Properties predicted by machine learning (not calculations):

crystal & symmetry & method & rigidity modulus [GPa] \\
\hline
C3Ga2Nb4Ta2 & P-4m2, No. 115 & ML-DFT (r2SCAN) & 118 \\
Mn2Pt3Te6 & R-3m, No. 166 & ML-DFT (r2SCAN) & 19 \\